Estimates for ideal, clean interfaces

ML-predicted r2SCAN+rVV10 run on I4/m Ti4O5(100) on P42/ncm AuBr(001) (remark: this method failed a lab check: work of separation) finished: work of separation per unit area = 1.58 J/m2
ML-predicted r2SCAN+rVV10 run on Pm-3n Nb3Au(110) on C2/c BiO2(100) (remark: this method failed a lab check: work of separation) finished: work of separation per unit area = 4.02 J/m2
ML-predicted r2SCAN+rVV10 run on film of hexagonal NbN(10-10) on Ru2Si(010) finished: work of separation per unit area = 3.03 J/m2
ML-predicted r2SCAN+rVV10 run on I4/mmm TiAl3(001) on C2/m TaTe2(20-1) finished: work of separation per unit area = 1.26 J/m2